Estimated by a model fitted to DFT

formula & space group & case & method & remark & result \\
\hline
zinc-blende InP & F-43m & nearest-neighbor Ni$_{\mathrm{In}}$–O$_{\mathrm{i}}$ pair & ML-HSE06 & shallow levels aren't counted & trap level E$_{t}$ − E$_{v}$ (0/+) 0.08 eV \\
Si$_{2}$N$_{2}$O & Cmc2$_{1}$ & nearest-neighbor Ti$_{\mathrm{Si}}$–H$_{\mathrm{i}}$ pair & ML-HSE06 & shallow levels aren't counted & trap level E$_{t}$ − E$_{v}$ (0/+) 3.27 eV \\
A-type La$_{2}$O$_{3}$ & - & nearest-neighbor Ge$_{\mathrm{La}}$–Na$_{\mathrm{La}}$ pair & ML-predicted HSE06 & shallow levels aren't counted & trap level E$_{t}$ − E$_{v}$ (5−/3−) 4.76 eV \\
BN & F-43m & Ga on N's site next to interstitial vanadium (V, which isn't a vacancy) & estimated HSE06 & shallow levels aren't counted & trap level E$_{t}$ − E$_{v}$ (+/2+) 1.92 eV \\
alpha-BeO & - & nearest-neighbor Br$_{\mathrm{O}}$–Zr$_{\mathrm{Be}}$ pair & ML-HSE06 & shallow levels aren't counted & trap level E$_{t}$ − E$_{v}$ (−/+) 7.41 eV \\
cubic Sc$_{2}$O$_{3}$ & - & nearest-neighbor B$_{\mathrm{Sc}}$–Mg$_{\mathrm{Sc}}$ pair & ML-predicted HSE06 & shallow levels aren't counted & trap level E$_{t}$ − E$_{v}$ (0/+) 0.98 eV \\
zinc-blende GaAs & - & nearest-neighbor B$_{\mathrm{Ga}}$–Cr$_{\mathrm{i}}$ pair & estimated HSE06 & shallow levels aren't counted & trap level E$_{t}$ − E$_{v}$ (+/2+) 0.1 eV \\
alpha-quartz SiO$_{2}$ & P3$_{2}$21 & nearest-neighbor Mg$_{\mathrm{Si}}$–Fe$_{\mathrm{i}}$ pair & ML-predicted HSE06 & shallow levels aren't counted & trap level E$_{t}$ − E$_{v}$ (2−/−) 6.92 eV \\
InGaZnO$_{4}$ & P2/m & Ga-on-In antisite neighboring a vanadium interstitial defect, an ordered alloy & ML-predicted HSE06 & shallow levels aren't counted & trap level E$_{t}$ − E$_{v}$ (0/+) 2.89 eV \\
2H-MoS2 & P63/mmc & Ba on Mo's site next to interstitial N & surrogate HSE06 & shallow levels aren't counted & trap level E$_{t}$ − E$_{v}$ (−/0) 0.42 eV \\
monoclinic HfO$_{2}$ & - & nearest-neighbor As$_{\mathrm{O}}$–F$_{\mathrm{O}}$ pair & surrogate HSE06 & shallow levels aren't counted & trap level E$_{t}$ − E$_{v}$ (2+/3+) 1.88 eV \\
cuprite red copper oxide & - & Te dopant on an O site complexed with a B dopant on a Cu site & ML-predicted HSE06 & shallow levels aren't counted & trap level E$_{t}$ − E$_{v}$ (+/2+) 0.73 eV \\
hafnon (HfSiO$_{4}$) & - & nearest-neighbor C$_{\mathrm{Hf}}$–N$_{\mathrm{O}}$ pair & surrogate HSE06 & shallow levels aren't counted & trap level E$_{t}$ − E$_{v}$ (0/+) 2.27 eV \\
zinc-blende ZnS & - & nearest-neighbor Li$_{\mathrm{Zn}}$–Na$_{\mathrm{Zn}}$ pair & surrogate HSE06 & shallow levels aren't counted & trap level E$_{t}$ − E$_{v}$ (2−/−) 0.47 eV \\
B1 MgO & - & nearest-neighbor F$_{\mathrm{O}}$–v$_{\mathrm{O}}$ pair & ML-estimated HSE06 & shallow levels aren't counted & trap level E$_{t}$ − E$_{v}$ (2+/3+) 2.22 eV \\
α-Al$_{2}$O$_{3}$ & R-3c & nearest-neighbor La$_{\mathrm{Al}}$–Ni$_{\mathrm{Al}}$ pair & ML-predicted HSE06 & shallow levels aren't counted & trap level E$_{t}$ − E$_{v}$ (+/2+) 0.58 eV \\
HfZrO4 & Pc & Li on Zr's site next to Si on Hf's site, an ordered alloy & surrogate HSE06 & shallow levels aren't counted & trap level E$_{t}$ − E$_{v}$ (−/0) 1.22 eV \\
β-Si3N4 & P63/m & Mn on Si's site next to Zr on Si's site & estimated HSE06 & shallow levels aren't counted & trap level E$_{t}$ − E$_{v}$ (−/0) 2.04 eV \\
diamond-cubic Ge & Fd-3m & nearest-neighbor Ga$_{\mathrm{Ge}}$–O$_{\mathrm{Ge}}$ pair & surrogate HSE06 & shallow levels aren't counted & trap level E$_{t}$ − E$_{v}$ (−/0) 0.57 eV \\
diamond cubic Si & Fd-3m & nearest-neighbor Sb$_{\mathrm{Si}}$–Co$_{\mathrm{i}}$ pair & ML-predicted HSE06 & shallow levels aren't counted & trap level E$_{t}$ − E$_{v}$ (0/+) 0.98 eV \\
4H-SiC & P6$_{3}$mc & nearest-neighbor Cl$_{\mathrm{C}}$–Se$_{\mathrm{C}}$ pair & estimated HSE06 & shallow levels aren't counted & trap level E$_{t}$ − E$_{v}$ (4+/5+) 1.06 eV \\
C & Fd-3m & nearest-neighbor Cl$_{\mathrm{C}}$–S$_{\mathrm{C}}$ pair & ML-HSE06 & shallow levels aren't counted & trap level E$_{t}$ − E$_{v}$ (+/2+) 1.52 eV \\
rhombohedral LaAlO$_{3}$ & R-3c & nearest-neighbor Cd$_{\mathrm{La}}$–N$_{\mathrm{i}}$ pair & surrogate HSE06 & shallow levels aren't counted & trap level E$_{t}$ − E$_{v}$ (0/+) 1.84 eV \\
2H-WSe2 & P63/mmc & Cl on Se's site next to Ga on Se's site & surrogate HSE06 & shallow levels aren't counted & trap level E$_{t}$ − E$_{v}$ (−/0) 0.79 eV \\
zinc-blende GaP & - & nearest-neighbor Hf$_{\mathrm{Ga}}$–H$_{\mathrm{i}}$ pair & ML-HSE06 & shallow levels aren't counted & trap level E$_{t}$ − E$_{v}$ (0/2+) 0.69 eV \\
wurtzite AlN & P6$_{3}$mc & nearest-neighbor Te$_{\mathrm{N}}$–Ni$_{\mathrm{i}}$ pair & estimated HSE06 & shallow levels aren't counted & trap level E$_{t}$ − E$_{v}$ (3+/4+) 0.04 eV \\
wurtzite GaN & P63mc & Al on Ga's site next to interstitial O & estimated HSE06 & shallow levels aren't counted & trap level E$_{t}$ − E$_{v}$ (2−/0) 2.63 eV \\
baddeleyite (ZrO$_{2}$) & - & nearest-neighbor Si$_{\mathrm{Zr}}$–Te$_{\mathrm{O}}$ pair & ML-predicted HSE06 & shallow levels aren't counted & trap level E$_{t}$ − E$_{v}$ (0/2+) 2.03 eV \\
fluorite CaF$_{2}$ & - & nearest-neighbor Li$_{\mathrm{Ca}}$–H$_{\mathrm{i}}$ pair & ML-estimated HSE06 & shallow levels aren't counted & trap level E$_{t}$ − E$_{v}$ (0/+) 0.79 eV \\
2H-WS2 & P63/mmc & Al on W's site next to Ti on W's site & ML-HSE06 & shallow levels aren't counted & trap level E$_{t}$ − E$_{v}$ (2−/−) 0.49 eV \\
alpha-quartz GeO2 & P3121 & La on Ge's site next to interstitial Fe & ML-predicted HSE06 & shallow levels aren't counted & trap level E$_{t}$ − E$_{v}$ (+/2+) 0.56 eV \\
ceria (CeO2) & Fm-3m & As on O's site next to a vacancy of O & ML-HSE06 & shallow levels aren't counted & trap level E$_{t}$ − E$_{v}$ (+/3+) 1.76 eV \\